A machine-learned model estimated all of the following values to approximate the stated functional; they are not calculations or measurements. Some random noise has been added.

The ML-predicted hybrid DFT (HSE06) pairing energy (positive = bound) for neutral pair from neutral constituents for the (Br_Si–Ga_Si) defect complex in Si-I is about 2.21 eV.
The total binding energy (energy released on assembling the neutral cluster from isolated neutral defects) that ML-predicted hybrid DFT (HSE06) assigns to the vacancy-dopant cluster SeN3V in Si (silicon) is about 10.54 eV.
Entry for an interstitial Mn atom neighboring a Hf substitutional on Si in zinc-blende SiGe (F-43m, No. 216, an ordered alloy): ML-predicted hybrid DFT (HSE06) binding energy of the complex for neutral defects (positive means attraction) = about 1.14 eV.
Property: complex binding energy (positive = bound) for neutral defects; system: a C interstitial neighboring a substitutional Mo dopant (C$_{\mathrm{i}}$–Mo$_{\mathrm{Si}}$) in diamond cubic silicon; ML-predicted hybrid DFT (HSE06) value: 2.64 eV.
Going by ML-predicted hybrid DFT (HSE06), the incremental binding energy (separate cluster and interstitial minus the combined complex, all neutral) for the F interstitial attached to a cluster of two C substituted next to a vacancy in diamond cubic silicon should be 3.2 eV.
Question: For a S_Si-Clᵢ pair in diamond cubic Si, what is the binding energy (neutral pair from neutral constituents, energy cost of separating the pair) in ML-predicted hybrid DFT (HSE06)? Answer: about 1.53 eV.
According to ML-predicted hybrid DFT (HSE06), the association energy for neutral defects (energy cost of separating the pair) for the copper–gold complex (Cu_i–Au_i) in zinc blende SiGe (ordered alloy phase) equals 0.65 eV.
